| compound | functional | remark | work per unit area to separate the interface into two free surfaces [J m⁻²] |
|---|---|---|---|
| film of orthorhombic IrSi(010) on chalcopyrite CuBS2(103) | ML-r2SCAN+rVV10 | this method failed a lab check | 1.58 |
| film of rock-salt TbAs(100) on monoclinic TiO(20-1) | ML-r2SCAN+rVV10 | this method failed a lab check | 1.48 |
| film of tetragonal Mo3B2(201) on fcc Au(100) | ML-r2SCAN+rVV10 | this method failed a lab check | 3.21 |
| film of bcc Ta(110) on wurtz-stannite Cu2HgSiS4(110) | ML-r2SCAN+rVV10 | this method failed a lab check | 2.76 |
| film of orthorhombic BaTiO3(010) on monoclinic SrNb2O6(010) | ML-r2SCAN+rVV10 | this method failed a lab check | 1.82 |
| P2/c YTaO4(001) on Pm-3m FeCo(110) | ML-r2SCAN+rVV10 | this method failed a lab check | 1.80 |
| film of hexagonal Zr(0001) on tetragonal Ga2AsP(001) [zincblende (100)], fit 4 | ML-r2SCAN+rVV10 | this method failed a lab check | 2.93 |
| film of bcc K(110) on β′-TaRu(101) | ML-r2SCAN+rVV10 | this method failed a lab check | 1.11 |
| film of rhombohedral KDyS2(10-14) on cubic CaO(100) | ML-r2SCAN+rVV10 | this method failed a lab check | 0.63 |
| film of rhombohedral TlErS2(0001) on cubic SrTiO3(110) | ML-r2SCAN+rVV10 | this method failed a lab check | 0.28 |
| film of cubic MgAg(110) on cubic CdTe(100) | ML-r2SCAN+rVV10 | this method failed a lab check | 0.93 |
| Pnnm CrB4(001) on Fm-3m Rb2O(100) | ML-r2SCAN+rVV10 | this method failed a lab check | 0.67 |